Throughout this document, values are a machine-learned model's estimates of what the named functional would produce, not calculations or measurements. Some random noise has been added.

Within ML-HSE06, the pair stabilization energy (energy saved by combining two neutral defects into a neutral complex) for Ni at an interstitial site and an extra Al atom between lattice sites side by side in CaF2 (Fm-3m) comes to -0.1 eV.
Next is the nearest-neighbour configuration of Bi on the Ge sublattice and substitutional H in germanium (remark: all defects neutral), where ML-HSE06 puts the pairwise binding energy at about 2.10 eV.
The ML-HSE06 prediction for the interstitial trapping energy of the Co interstitial trapped by a monovacancy with one C substituted in its first shell in silicon (remark: all defects neutral) is 4.1 eV.
Q: What is the ML-HSE06 binding energy (neutral pair relative to its separate neutral parts, positive if bound) for an interstitial Pd atom and La at a site normally held by Sn on neighbouring sites in SnO? A: 0.2 eV.
The ML-HSE06 data give the trapping energy (energy released when the neutral cluster binds one more neutral interstitial) for a vacancy whose nearest neighbours include two Sb in germanium with an extra Mn atom between lattice sites attached as 3.0 eV.
Question: For the Ta interstitial at the boundary between Si(111) and a film of Al (fcc) (remark: an idealized interface), what is the segregation energy (negative when the best interface site is more stable than a site inside the semiconductor) in ML-r2SCAN? Answer: -2.9 eV.
The ML-r2SCAN number for the relaxed film-substrate work of separation of Sb(0001) on B-ended ScB2(11-21) (aluminium diboride structure) with 1 ML of Zr between them (remark: not checked against measurements) is 2.1 J/m².
In ML-r2SCAN, the relaxed interfacial work of separation associated with the La(111)/CaF2(110) (fluorite structure) interface after the addition of 1.1e15 S atoms per square centimetre (remark: not checked against measurements) is 0.94 J/m2.
The entry for substitutional P on the O site next to substitutional Sc on the Ti site in anatase TiO2 records the ML-HSE06 pair dissociation energy (energy needed to split the neutral pair into isolated neutral defects) as 1.06 eV.
We report the ML-HSE06 sequential binding energy (energy with which the preformed neutral cluster holds one further neutral interstitial) for C at an interstitial site trapped by a vacancy whose nearest neighbours include three Ge in Si as 5.6 eV.
